Values estimated by a neural network for materials that may not exist (not calculations).

Formula; Method; Free energy of grain boundary segregation [eV]
Ir(Na) alloy at 500 K; ML-r2SCAN; -1.0
Bi in Rh at 500 K; ML-r2SCAN; -1.0
Al(H) alloy at 400 K; ML-r2SCAN; -0.2
Ta(Pd) alloy at 550 K; ML-r2SCAN; -0.5
Cr in Ru at 850 K; ML-r2SCAN; -0.2
Se in Al at 800 K; ML-r2SCAN; -0.9
Al(Ir) alloy at 900 K; ML-r2SCAN; -0.6
Ru(Ir) alloy at 650 K; ML-r2SCAN; -0.2
Ti(Na) alloy at 700 K; ML-r2SCAN; -0.3
Pb in Pt at 700 K; ML-r2SCAN; -0.6
C in Pt at 650 K; ML-r2SCAN; -0.3
Pt(N) alloy at 550 K; ML-r2SCAN; -0.4
Ru(O) alloy at 750 K; ML-r2SCAN; -1.4
Ni(N) alloy at 600 K; ML-r2SCAN; -0.9
Mo(V) alloy at 550 K; ML-r2SCAN; 0.0
Al(B) alloy at 650 K; ML-r2SCAN; -0.8